Estimated by a model fitted to DFT

estimated HSE06 run on 3C-SiC, In_Si–V_Si complex, q = -2 finished: migration barrier = 3.99 eV
ML-predicted HSE06 run on monoclinic ZrO2, substitutional Sc on the Zr sublattice next to a Li atom at an interstitial site finished: neutral complex dissociation energy = 4.96 eV